ML-r²SCAN with HSE06 band edges gives a vacant Ag site (VAg) in tetragonal AgAlSe2 (I-42d) (remark: further charges may be stable) a (0/−) level relative to the valence band maximum of 0.16 eV.